* HfZrMn21V2C8 (space group R-3m): ML-r2SCAN Drude plasma frequency calculated with r2SCAN 1.55 eV
* La8Sc8AlGa7Ag7Au (space group P-3m1): ML-r2SCAN plasma frequency 1.78 eV
* AlAu2Sr2 (space group C2/c, no. 15): ML-r2SCAN plasma frequency 3.15 eV
* Au2GePd8 (space group C2/m, no. 12): ML-r2SCAN plasma frequency 4.04 eV
* Ag16Al10Ga4Sr (space group P4/nmm, no. 129): ML-r2SCAN plasma frequency 5.15 eV
* Y2GaGe2 (space group C2/m): ML-r2SCAN plasma frequency 2.41 eV
* MgPd5Sb (space group P4/mmm, no. 123): ML-r2SCAN plasma frequency 4.77 eV
* Y5PtAu2 (space group Pbam): ML-r2SCAN plasma frequency 2.17 eV
* Hf3Zr2Pt2 (space group C2/m): ML-r2SCAN plasma frequency 2.92 eV
* Co2NiCu5 (space group Pm): ML-r2SCAN plasma frequency 5.57 eV
* Mg2Rh2B (space group Cmmm): ML-r2SCAN plasma frequency 4.63 eV
* HoMo6S8 (space group R-3): ML-r2SCAN plasma frequency 1.50 eV